Predictions of a model fitted to DFT for possibly hypothetical materials (not simulated directly).

Q: What does ML-r2SCAN give for Na2Ba2Ag15 (Pmmn)?
A: The formation energy per atom is -0.11 eV atom⁻¹.

Task: estimate the ML-r2SCAN result for tetragonal CaAgPt6 (P4/mmm).
Answer: formation energy per atom -0.35 eV atom⁻¹

Task: estimate the ML-r2SCAN result for Mn8PtBe3Si4 (Pm-3m).
Answer: formation energy per atom -0.29 eV atom⁻¹

Q: What does ML-r2SCAN+rVV10 give for monoclinic ordered RuI1.5Cl1.5 (Pm)?
A: The formation energy per atom is -0.45 eV atom⁻¹.